ML-r2SCAN and r2SCAN+rVV10 predicts that yttrium thiophosphate (P-1, triclinic) has an electronic polarisability of 19.3 Å³ per formula unit.
ML-r2SCAN+U and HSE06 predicts that AlWS4 (Cmmm, orthorhombic) has an electronic polarisability of 18.9 Å³ per formula unit.
ML-r2SCAN and r2SCAN+rVV10 predicts that Rb2UO2Cl4 (C2/m) has an electronic polarisability of 21.0 Å³ per formula unit.
ML-HSE06 hybrid DFT gives Ba2SrCa3S6 (C2, monoclinic) an electronic polarisability of 40.2 Å³ per formula unit.
ML-HSE06 hybrid DFT gives K5(AsO4)Se (P4/nmm, tetragonal) an electronic polarisability of 21.5 Å³ per formula unit.
ML-HSE06 hybrid DFT gives Ba3Mg3As2C12N12 (P1, triclinic) an electronic polarisability of 49.8 Å³ per formula unit.
ML-HSE06 hybrid DFT predicts that C6H9KO8 (Pca21, orthorhombic) has an electronic polarisability of 16.7 Å³ per formula unit.
ML-HSE06 hybrid DFT gives LaGaTiO5 (C2/c, monoclinic) an electronic polarisability of 12.8 Å³ per formula unit.
ML-r2SCAN+U and HSE06 predicts that FrNpF6 (R-3, rhombohedral) has an electronic polarisability of 11.0 Å³ per formula unit.
ML-r2SCAN meta-GGA gives LaYO2Se (P21/m) an electronic polarisability of 14.0 Å³ per formula unit.
ML-HSE06 hybrid DFT gives MgAl2ZnO5 (P-6, hexagonal) an electronic polarisability of 8.5 Å³ per formula unit.
ML-HSE06 hybrid DFT gives La3Y3Bi2S12 (R-3, rhombohedral) an electronic polarisability of 74 Å³ per formula unit.
ML-HSE06 hybrid DFT predicts that BeNb2O4 (Pnnm) has an electronic polarisability of 11.5 Å³ per formula unit.
ML-HSE06 hybrid DFT predicts that Pb3Ti3O6(BO3)2 (P-62m, hexagonal) has an electronic polarisability of 33.7 Å³ per formula unit.
ML-HSE06 hybrid DFT gives Tb3Sc13S12O12 (C2) an electronic polarisability of 77 Å³ per formula unit.
ML-HSE06 hybrid DFT gives SrU2O7 (I41/amd, tetragonal) an electronic polarisability of 17.7 Å³ per formula unit.